Output of a DFT surrogate for real and hypothetical materials:

ML-r²SCAN with HSE06 band edges gives YB12 on Cd2SeTe(110) (remark: this method failed a lab check) an electron barrier of -0.20 eV.
ML-r2SCAN predicts that Sr2RhSn2 (space group Pmmm) has a plasma frequency of 3.03 eV.
ML-r²SCAN+rVV10 gives amorphous Al–Hf–O (26 at.% Al, 11.7 at.% Hf and 62.3 at.% O) (remark: a learned potential made the glass) a density of 5.60 g/cm³.
ML-r²SCAN with HSE06's shift gives amorphous GeSeS (atomic ratio Ge:Se:S = 37:44:19) (remark: a learned potential made the glass; this method failed a lab check) an estimated Tauc gap of 1.54 eV.
ML-HSE06 predicts that SmRhS3 (space group Pnma) (remark: 4f levels left out) has an estimated band gap of 1.28 eV.
ML-r²SCAN with HSE06 band edges gives AlSb(110) contacted by ScPd2Ga (remark: this method failed a lab check) an electron barrier of 0.80 eV.
ML-r2SCAN gives CaAu3Bi (space group Cmcm) a formation energy of -0.44 eV/atom.
ML-r²SCAN+rVV10 predicts that a (114)-oriented GeSi4 surface (space group I41/a) has an ionization potential of 5.13 eV.
ML-r²SCAN+rVV10 predicts that R-3m NaInSe2(10-14)/Pm-3m TlCl(110), fit 2 (remark: this method failed a lab check) has a work of separation of 0.47 J/m².
ML-HSE06 gives K4AcLaAg2Br12 (space group P-1) an estimated band gap of 4.35 eV.
ML-r²SCAN+rVV10 gives P213 CoSi(110) on Cmcm CrB(111) (remark: this method failed a lab check) a work of separation of 3.66 J/m².
ML-r2SCAN gives Be4Al10CoRu12Pt2 (space group Amm2) a shear modulus of 122 GPa.
ML-r²SCAN+rVV10 gives amorphous Al45Mg25Hf22Si8 oxide (remark: a learned potential made the glass) a Young's modulus of 136 GPa.
ML-r²SCAN+rVV10 predicts that a neutral phosphorus monovacancy (V_P) in PSe2 (space group P21) (P-rich growth conditions) has a formation energy of 1.13 eV.
ML-HSE06 predicts that a (001)-oriented C4H12CuN8 surface (space group P-1) (from the bulk band edges) has an ionization potential of 6.12 eV.
ML-r2SCAN gives InGaAs2(001) contacted by Ni3Si an interface energy of 1.26 J/m².